| crystal | symmetry | method | lead of parallel spins over the best other order [meV per magnetic atom] |
|---|---|---|---|
| hexagonal Y3Be4V9Si8Te12 | P6_3/mmc | ML-r2SCAN | -56 |